Approximate values from a learned model for materials that may not exist (not first-principles results)

When Ge2MgO8Sr3 (space group No. 15) is calculated with ML-r²SCAN, the hole effective mass is 5 m_0.
We ran ML-r2SCAN+rVV10 on F10Pb4Sn (space group No. 44) and found that its hole effective mass is 4 m_0.
We ran ML-r²SCAN on Ga3BC3 (space group P63/mmc) and found that its hole effective mass is 0.9 m_0.
We ran ML-r2SCAN+U+rVV10 on Co16TeOsO20 (space group P-1) and found that its hole effective mass is 7 m_0.
When LaS6Sc2Y (space group No. 161) is calculated with ML-r2SCAN+rVV10, the hole effective mass is 0.8 m_0.
When C12H11IO4Se (space group P-1) is calculated with ML-r2SCAN+rVV10, the hole effective mass is 5 m_0.
When AuBrCs4I2 (space group No. 10) is calculated with ML-r2SCAN+rVV10, the hole effective mass is 4 m_0.
We ran ML-r2SCAN+rVV10 on Br4Li2Pb (space group No. 65) and found that its hole effective mass is 1.1 m_0.
When AgRbS (space group No. 62) is calculated with ML-r²SCAN, the hole effective mass is 2.1 m_0.
We ran ML-r2SCAN+U on Cr8Cu7O32Zn (space group No. 2) and found that its hole effective mass is 9 m_0.
We ran ML-r2SCAN+U on Ba2CrO4 (space group No. 14) and found that its hole effective mass is 11 m_0.
We ran ML-r2SCAN+rVV10 on Ca6Mg3SbAs3P2 (space group Cmc21) and found that its hole effective mass is 0.7 m_0.